ML-r2SCAN gives MgCrIr₂ (P4/mmm, tetragonal) a plasma frequency of 4.04 eV.
ML-r2SCAN+rVV10 with HSE06 band edges predicts that a hexagonal ZnO (112̄0)/monoclinic BiScO₃ (010) junction has a hole barrier from the film into the substrate of -0.10 eV.
an ML model of a learned potential predicts that amorphous Si64Sr29Y7 oxide has a mass density (ρ) of 3.18 g/cm^3.
ML-r2SCAN gives the (20-21) surface of EuCoP (P63/mmc) an E_vac − EF of 3.17 eV.
ML-r2SCAN gives a (0001) slab of Ta₂C (P3̄m1, trigonal) a ΔE_F* (r2SCAN) of -2.37 eV.
ML-r2SCAN predicts that Hf₃ZrAg₃BiS₉ (P2₁/m, monoclinic) has a plasma frequency of 1.99 eV.
ML-r2SCAN predicts that amorphous Al55Sr30Y15 oxide (remark: a learned potential made the glass) has an energy of formation per atom of -3.26 eV atom⁻¹.
ML-HSE06 predicts that Ba4Pd2PtO10 (P21/c) has an estimated band gap of 2.55 eV.
ML-HSE06 gives Sr₂ScBr₇ (P2₁/c, monoclinic) an estimated band gap of 4.37 eV.
ML-r2SCAN with HSE06's shift predicts that ZrKOx glass (Zr:K = 65:35) (remark: a learned potential made the glass; this method failed a lab check) has an estimated Tauc band gap of 5.18 eV.
ML-r2SCAN gives a (1 1 0) slab of HfZrSi (Ima2, orthorhombic) a surface energy σ of 2.28 J m⁻².
ML-r2SCAN+rVV10 gives C₄H₂₂F₃O₁₀Pr (P1̄, triclinic) a ΔHf of -1.20 eV atom⁻¹.
ML-r2SCAN with HSE06's shift gives amorphous Si56Sr44 oxide (remark: a learned potential made the glass; this method failed a lab check) an estimated Tauc band gap of 6.03 eV.
ML-r2SCAN gives Mg-Al-Ta-O-N glass (cation ratio Mg:Al:Ta = 58:28:14, N/(N+O) = 0.07) (remark: a learned potential made the glass) an estimated gap with tail states of 3.48 eV.
ML-r2SCAN with HSE06 band edges predicts that a Li-on-Pt antisite defect (LiPt) in BiLiPtS₃ (P2₁2₁2₁, orthorhombic) (at the chemical potential limit most favorable to the defect) (remark: further charges may be stable) has a defect formation energy at mid-gap of 0.35 eV.
ML-r2SCAN predicts that O in Rh at 800 K has a ΔG_seg (bulk → GB) of -1.13 eV.
ML-r2SCAN gives the (110) surface of Li2ZnSiC2 (I-42d) a VBM depth below vacuum of 3.59 eV.
ML-HSE06, on the structure from r2SCAN predicts that GeN₃O₆ (R3̄, rhombohedral) has a high-frequency dielectric constant (HSE06) of 2.83.
ML-HSE06 gives Se on As's site in FeSi4As4 (P1) (remark: further charges may be stable) a (+1/0) level relative to the valence band maximum of 1.69 eV.
ML-r2SCAN, from the Fermi surface predicts that La₅BiSe₄ (Immm, orthorhombic) has a mean plasma frequency of 4.14 eV.
ML-HSE06 predicts that a missing Sn atom (VSn) in Cu₂ZnSnSe₂Te₂ (C2, monoclinic) (remark: further charges may be stable) has a (+1/0) level relative to the valence band maximum of 0.29 eV.
ML-r2SCAN gives a (112̄2) slab of BaSb₂WO₆ (P6̄2m, hexagonal) a VBM depth below vacuum of 4.25 eV.
ML-r2SCAN gives Y₄Pt₂Rh₆W₃Se₃ (I4₁/amd, tetragonal) an average linear thermal expansivity at T = 300 K of 8.5 ×10⁻⁶ K⁻¹.
ML-r2SCAN with HSE06 band edges predicts that interstitial H in KSr4(BO3)3 (Ama2) (in the growth that favours it most) (remark: further charges may be stable) has a defect formation energy at mid-gap of 1.35 eV.